{"compound": "MgHg2Se3", "space_group": "Imm2", "system": "La substitutional on Hg", "method": "ML-DD-RSH-CAM", "remark": "further charges may be stable", "(+1/0) level relative to the valence band maximum [eV]": 1.31}
{"compound": "NaZn2(BO3)Cl2", "space_group": "R32", "system": "missing Cl atom", "method": "ML-DD-RSH-CAM", "remark": "further charges may be stable", "(+1/0) level relative to the valence band maximum [eV]": 6.37}